# Estimates from a network trained on simulations

With ML-r²SCAN+rVV10, we obtain for bct In(101) on cubic BaSnO3(100) (remark: this method failed a lab check) a work of separation (WoS) of 1.26 J/m^2. With ML-r²SCAN+rVV10, we obtain for tetragonal CaO2(001) on tetragonal Ca3BN3(100) (remark: this method failed a lab check) a work of separation (WoS) of 1.33 J/m^2. With ML-r²SCAN+rVV10, we obtain for cubic CaO(100) on tetragonal CuInS2(101), lattice match 3 (remark: this method failed a lab check) a work of separation (WoS) of 0.53 J/m^2. With ML-r²SCAN+rVV10, we obtain for Cmcm LaRh(010) on Pm-3m Sr3SnO(110) (remark: this method failed a lab check) a work of separation (WoS) of 0.87 J/m^2. With ML-r²SCAN+rVV10, we obtain for rhombohedral TlErS2(0001) on cubic BAs(111)B (remark: this method failed a lab check) a work of separation (WoS) of 0.33 J/m^2. With ML-r²SCAN+rVV10, we obtain for F-43m GaN(110) on Fd-3m C(110) (remark: this method failed a lab check) a work of separation (WoS) of 3.03 J/m^2. With ML-r²SCAN+rVV10, we obtain for tetragonal CdZnTe2(100) [zincblende (110)] on tetragonal PbTiO3(100) (remark: this method failed a lab check) a work of separation (WoS) of 0.41 J/m^2. Calculations on C49 ZrSi2(021) on orthorhombic LaInO3(100) with ML-r²SCAN+rVV10 (remark: this method failed a lab check) yield a work of separation (WoS) of 1.82 J/m^2. With ML-r²SCAN+rVV10, we obtain for β-Li3Sb(110) on cubic TiC(100) (remark: this method failed a lab check) a work of separation (WoS) of 1.15 J/m^2. With ML-r²SCAN+rVV10, we obtain for face-centered cubic Pt(110) on tetragonal BaTiO3(110), lattice match 3 (remark: this method failed a lab check) a work of separation (WoS) of 1.53 J/m^2. Calculations on Pbcn BiVO4(010) on P42/m PdS(001) with ML-r²SCAN+rVV10 (remark: this method failed a lab check) yield a work of separation (WoS) of 0.59 J/m^2. Calculations on I41/amd Sn(101) on P-3m1 MgO2H2(0001) with ML-r²SCAN+rVV10 (remark: this method failed a lab check) yield a work of separation (WoS) of 0.29 J/m^2. Calculations on monoclinic Ni3Sn4(001) on trigonal Se(10-10) with ML-r²SCAN+rVV10 (remark: this method failed a lab check) yield a work of separation (WoS) of 1.06 J/m^2. Calculations on Fm-3m Mg2Si(111) on R-3c In5Cl9(10-11) with ML-r²SCAN+rVV10 (remark: this method failed a lab check) yield a work of separation (WoS) of 0.52 J/m^2. With ML-r²SCAN+rVV10, we obtain for hexagonal Sc5Ge3(0001) on monoclinic In2Ge2O7(010) (remark: this method failed a lab check) a work of separation (WoS) of 3.68 J/m^2. With ML-r²SCAN+rVV10, we obtain for F-43m BeS(110) on Fm-3m LiBr(100) (remark: this method failed a lab check) a work of separation (WoS) of 0.24 J/m^2. Calculations on Pn-3m SiC2N4(110) on R3m GeTe(11-20) with ML-r²SCAN+rVV10 (remark: this method failed a lab check) yield a work of separation (WoS) of 0.33 J/m^2. With ML-r²SCAN+rVV10, we obtain for trigonal Sm2O2S(01-11) on tetragonal Ba2Nb5O9(001) (remark: this method failed a lab check) a work of separation (WoS) of 1.29 J/m^2. Calculations on tetragonal Zr5Te4(110) on PuBr3-type DyCl3(021) with ML-r²SCAN+rVV10 (remark: this method failed a lab check) yield a work of separation (WoS) of 0.32 J/m^2. Calculations on cubic CaO(100) on tetragonal RbAgO(101) with ML-r²SCAN+rVV10 (remark: this method failed a lab check) yield a work of separation (WoS) of 0.37 J/m^2. With ML-r²SCAN+rVV10, we obtain for Fm-3m NbN(100) on I-43d Bi4Ge3O12(100) (remark: this method failed a lab check) a work of separation (WoS) of 1.64 J/m^2. Calculations on rhombohedral PdCoO2(01-12) on monoclinic HfTe3(101), lattice match 3 with ML-r²SCAN+rVV10 (remark: this method failed a lab check) yield a work of separation (WoS) of 0.85 J/m^2. Calculations on hexagonal TiB2(10-11) on rhombohedral CaCN2(01-12) with ML-r²SCAN+rVV10 (remark: this method failed a lab check) yield a work of separation (WoS) of 0.95 J/m^2. With ML-r²SCAN+rVV10, we obtain for trigonal Ta2C(10-10) on orthorhombic P(010) (remark: this method failed a lab check) a work of separation (WoS) of 3.22 J/m^2. With ML-r²SCAN+rVV10, we obtain for Pm-3n W(111) on P6422 TaSi2(0001) (remark: this method failed a lab check) a work of separation (WoS) of 5.66 J/m^2. With ML-r²SCAN+rVV10, we obtain for Fm-3m Li2Se(110) on P-6m2 NbN(10-10) (remark: this method failed a lab check) a work of separation (WoS) of 0.63 J/m^2. Calculations on Pm-3m Ba3SnO(110) on R-3m RbTmO2(10-14), fit 2 with ML-r²SCAN+rVV10 (remark: this method failed a lab check) yield a work of separation (WoS) of 0.45 J/m^2. Calculations on orthorhombic Ag3PS4(010) on trigonal Te(10-10) with ML-r²SCAN+rVV10 (remark: this method failed a lab check) yield a work of separation (WoS) of 0.34 J/m^2. Calculations on orthorhombic Pd3B(010) on orthorhombic Zn2SnO4(101) [spinel (111)] with ML-r²SCAN+rVV10 (remark: this method failed a lab check) yield a work of separation (WoS) of 1.94 J/m^2. Calculations on hexagonal WC(11-20) on tetragonal TaRu(101) with ML-r²SCAN+rVV10 (remark: this method failed a lab check) yield a work of separation (WoS) of 5.15 J/m^2. With ML-r²SCAN+rVV10, we obtain for cubic ScPtSb(110) on pyrochlore Gd2Ti2O7(110) (remark: this method failed a lab check) a work of separation (WoS) of 0.97 J/m^2. With ML-r²SCAN+rVV10, we obtain for monoclinic SrBiO3(011) on tetragonal AgIn5Se8(001) (remark: this method failed a lab check) a work of separation (WoS) of 0.59 J/m^2.